Surrogate-model predictions

Within surrogate r²SCAN+rVV10, P63mc BeO(11-20) on F-43m BP(100) is found to have an ideal work of separation of 1.47 J/m^2.